compound	symmetry	functional	permittivity at 633 nm (ε2)
AlPt₆Zn₅	Cmmm	ML-r²SCAN	13.6